Within ML-r2SCAN+rVV10 with HSE06 band edges, the orthorhombic La2TiO5 (001)/orthorhombic LaCrO3 (100) heterointerface is found to have an E_v(La2TiO5) - E_v(LaCrO3) of -0.92 eV. the C-type Pr2O3 (100)/tetragonal Sr2ZnN2 (001) heterointerface was studied in ML-r2SCAN+rVV10 with HSE06 band edges (remark: 4f levels left out), where its E_v(Pr2O3) - E_v(Sr2ZnN2) equals -2.96 eV. Fd-3m Gd2Sn2O7(110) on P63mc ZnO(11-20) was studied in ML-r2SCAN+rVV10 with HSE06 band edges (remark: 4f levels left out), where its E_v(Gd2Sn2O7) - E_v(ZnO) equals -0.56 eV. P63/mmc BN(0001) on R-3m Ge4As2Te7(0001) was studied in ML-r2SCAN+rVV10 with HSE06 band edges, where its E_v(BN) - E_v(Ge4As2Te7) equals -2.33 eV.